Approximate values from a learned model for possibly hypothetical materials (not calculations):

Q: What does ML-r²SCAN+rVV10 with HSE06 band edges give for TiN(001) on HfGeO4(001) (scheelite structure)?
A: The Schottky barrier height for electrons is 1.32 eV.

Q: What does ML-r²SCAN+rVV10 with HSE06 band edges give for iridium (111) on a gallium nitride (11−20) (wurtzite type) substrate?
A: The Schottky barrier height for electrons is 1.53 eV.

Q: What does ML-r²SCAN+rVV10 with HSE06 band edges give for zinc (0001) on a SrO-terminated strontium titanate (001) (cubic perovskite type) substrate?
A: The Schottky barrier height for electrons is 0.80 eV.

Q: What does ML-r²SCAN+rVV10 with HSE06 band edges give for ruthenium aluminide (110) on a beryllium aluminate (100) (olivine type) substrate?
A: The Schottky barrier height for electrons is 5.03 eV.

Task: estimate the ML-r²SCAN+rVV10 with HSE06 band edges result for indium (101) on an yttrium orthosilicate (001) (X2 oxyorthosilicate type) substrate.
Answer: Schottky barrier height for electrons 2.80 eV

Q: What does ML-r²SCAN+rVV10 with HSE06 band edges give for tin (100) on an aluminum phosphate (10−12) (berlinite type) substrate?
A: The Schottky barrier height for electrons is 2.65 eV.

Task: estimate the ML-r²SCAN+rVV10 with HSE06 band edges result for sodium (110) on a lithium chloride (001) (rock salt type) substrate.
Answer: Schottky barrier height for electrons 2.30 eV

Q: What does ML-r²SCAN+rVV10 with HSE06 band edges give for Tl(0001) on PbO(001) (litharge structure)?
A: The Schottky barrier height for electrons is 0.63 eV.

Task: estimate the ML-r²SCAN+rVV10 with HSE06 band edges result for tin (100) on a boron nitride (110) (zinc blende structure) substrate.
Answer: Schottky barrier height for electrons 2.29 eV

Q: What does ML-r²SCAN+rVV10 with HSE06 band edges give for Pt3Sn(111) on Ga2O3(0001) (corundum structure)?
A: The Schottky barrier height for electrons is 2.14 eV.

Task: estimate the ML-r²SCAN+rVV10 with HSE06 band edges result for titanium (0001) on a zinc metatitanate (10−14) (ilmenite type) substrate.
Answer: Schottky barrier height for electrons 0.89 eV

Task: estimate the ML-r²SCAN+rVV10 with HSE06 band edges result for chromium (110) on a beryllium aluminate (101) (olivine type) substrate.
Answer: Schottky barrier height for electrons 4.01 eV